These calculated values have been blurred a little, so none is exact

| formula | space group | system | method | remark | result |
|---|---|---|---|---|---|
| monoclinic HfO2 | - | 1NN complex of a single C atom replacing O with one S atom in place of a host O atom | approximate HSE06 | C_O–S_O(+4) may not be converged; a level of C_O–S_O may be missing | stabilization energy of the pair in C_O(+4) + S_O(0) → C_O–S_O(+4) 1.29 eV |
| 4H-SiC | - | arsenic in place of one silicon atom paired with scandium in place of one silicon atom | approximate HSE06 | - | energy released by the reaction As_Si(+1) + Sc_Si(-1) → As_Si–Sc_Si(0) 0.47 eV |
| monoclinic ZrO2 | - | Al_Zr-Mg_Zr pair | approximate HSE06 | the host may rearrange around Al_Zr–Mg_Zr(0) | binding energy (positive if they attract) (between neutral defects) 1.16 eV |
| wurtzite GaN | - | Li substituting for Ga paired with a Sn_Ga substitution | approximate HSE06 | - | binding energy (positive if they attract) (Li_Ga(-2) + Sn_Ga(+1) → Li_Ga–Sn_Ga(-1)) 1.03 eV |
| anatase TiO2 | - | Y substituting for Ti immediately neighbouring Y on the Ti sublattice | approximate HSE06 | - | pair binding energy (Y_Ti(-1) + Y_Ti(-1) → Y_Ti–Y_Ti(-2)) -0.7 eV |
| h-BN | P63/mmc | C_N substitutional defect directly beside O at a site normally held by N | approximate HSE06 | - | binding energy of the neutral pair 4.3 eV |
| Hf0.5Zr0.5O2 in hafnia's polar orthorhombic form, with Hf and Zr in alternate (001) planes | - | substitutional Ta on the Hf site and the Al-on-Zr substitution side by side | approximate HSE06 | - | binding energy of the complex formed via Al_Zr(-1) + Ta_Hf(0) → Al_Zr–Ta_Hf(-1) 0.24 eV |
| bixbyite In2O3 | - | Zn on In's site next to Zr on In's site | approximate HSE06 | - | energy lowering upon pairing, Zn_In(-1) + Zr_In(+1) → Zn_In–Zr_In(0) 0.34 eV |
| silicon | - | Ge at a site normally held by Si and Bi occupying one Si site side by side | approximate HSE06 | - | neutral complex dissociation energy -0.67 eV |
| β-Ga2O3 | C2/m | N on the O site paired with substitutional Ti on the Ga sublattice | approximate HSE06 | N_O–Ti_Ga(+5) may not be converged; the host may rearrange around N_O–Ti_Ga(+5) | pair binding energy for a Fermi level at the host's own trapped hole's level -2.08 eV |
| α-Al2O3 | R-3c | Ge on Al's site next to interstitial O | approximate HSE06 | - | complex binding energy for total charge +1 -0.38 eV |
| cubic CdTe | - | vacant Te site next to the As-on-Te substitution | approximate HSE06 | the host may rearrange around As_Te–v_Te(-1) | binding energy associated with As_Te(-1) + v_Te(0) → As_Te–v_Te(-1) 0.23 eV |
| wurtzite AlN | - | Ga on Al's site next to Hf on Al's site | approximate HSE06 | - | binding energy for all-neutral constituents -0.7 eV |
| crystalline InGaZnO4, with Ga and Zn ordered in rows | - | single In vacancy adjacent to N on the O sublattice | approximate HSE06 | N_O–v_In(+2) may not be converged; the host may rearrange around N_O(+2); the host may rearrange around v_In(0) | binding energy of the complex formed via N_O(+2) + v_In(0) → N_O–v_In(+2) 5.54 eV |
| zinc-blende GaAs | F-43m | oxygen at an arsenic site next to zinc at a gallium site | approximate HSE06 | - | binding energy (positive if they attract) (O_As(+1) + Zn_Ga(-1) → O_As–Zn_Ga(0)) 1.02 eV |
| quartz-type GeO2 | - | N_O-V_O complex | approximate HSE06 | N_O–v_O(-1) has rearranged away from the named sites | defect-pair binding energy for N_O(-1) + v_O(0) → N_O–v_O(-1) 0.85 eV |